Surrogate-model predictions

1. 4H-carborundum (P63mc), defect pair of a Si-on-C antisite defect and a Mg-on-Si substitution (Si_C–Mg_Si): ML-estimated HSE (remark: shallow levels aren't counted) Ec − ε(+3/+2) 2.97 eV
2. GaN (gallium mononitride), defect pair of a Re-on-Ga substitution and a Mg-on-Ga substitution (Re_Ga–Mg_Ga): ML-estimated HSE pairing energy (> 0 is attractive) for Mg_Ga⁻¹ + Re_Ga⁰ → (Mg_Ga–Re_Ga)⁻¹ 0.17 eV
3. α-quartz germanium(IV) oxide (P3121), S_i diffusion, charge state -2: ML-r²SCAN migration barrier 0.54 eV
4. zircon-type ZrSiO4, defect pair of Ni at an interstitial site and a K-on-Zr substitution (Ni_i–K_Zr): estimated HSE (remark: shallow levels aren't counted) Ec − ε(+2/+1) 6.07 eV
5. monoclinic hafnium(IV) oxide, defect pair of a Zr-on-Hf substitution and a Hf-on-O antisite defect (Zr_Hf–Hf_O): ML-estimated HSE pairing energy (> 0 is attractive) for Hf_O⁻¹ + Zr_Hf⁰ → (Hf_O–Zr_Hf)⁻¹ 0.43 eV
6. rutile titanium(IV) oxide (P42/mnm), Ga_i diffusion, charge state +1: surrogate r²SCAN migration barrier 0.71 eV
7. bixbyite diindium trioxide, defect pair of a Ca-on-In substitution and an Al-on-In substitution (Ca_In–Al_In): ML-estimated HSE (remark: shallow levels aren't counted) ε(+1/0) − Ev 0.5 eV
8. Y3Al5O12 (Ia-3d), Zr migration by the interstitial mechanism, garnet, charge +2: estimated r²SCAN migration barrier 1.41 eV